ML-HSE06 predicts that triclinic Rh11Pt4Mo4AgLa4 (P1, #1) has a predicted VBM–CBM gap of 0.0 eV. ML-r²SCAN predicts that amorphous Ge0.55As0.39Te0.06 (remark: a learned potential made the glass) has a low-frequency dielectric constant of 23.